A fitted model's guesses for materials that may not exist (not calculations).

With ML-r²SCAN with HSE06 band edges, we obtain for Hg_Cu in cubic CuHgSbSe3 (space group #198) (under the most favorable growth conditions for the defect) (remark: further charges may be stable) a defect formation energy with E_F halfway between the VBM and CBM of 0.31 eV.
With ML-r²SCAN+rVV10 with HSE06 band edges, we obtain for Pb_Bi in monoclinic bismuth selenide (space group #12) (remark: further charges may be stable) an acceptor level (0/1-) above E_v of 0.05 eV.
With ML-r2SCAN, we obtain for trigonal Ta10Ge6B (space group #162) a ΔH_f of -0.47 eV/atom.
Calculations on monoclinic Ni2AuSn (space group #15) with ML-r2SCAN yield a ΔH_f of -0.07 eV/atom.